Estimated by a model fitted to DFT

estimated DFT-HSE06 gives Na on Hf's site next to interstitial Mn in HfO2 (space group Pca21) an E_bind ((Na_Hf–Mnᵢ)′′′′′′ formed from Na_Hf′′′ + Mnᵢ′′′, positive if bound) of -0.67 eV.
ML-estimated DFT-HSE06 gives a Li dopant on a Ga site adjacent to a Ti dopant on a Ga site in wurtzite GaN an E_bind ((Li_Ga–Ti_Ga)× formed from Li_Ga′ + Ti_Ga•, positive if bound) of 0.8 eV.
ML-predicted DFT-HSE06 gives Ba on Si's site next to a vacancy of Si in α-quartz SiO2 (space group P3221) an E_bind ((Ba_Si–V_Si)′′ formed from Ba_Si′′ + V_Si×, positive if bound) of 4.05 eV.
surrogate DFT-HSE06 predicts that Li on Hf's site next to interstitial F in HfZrO4 (space group Pc) (an ordered alloy) has an E_bind (E_F at midgap, positive if bound) of 0.17 eV.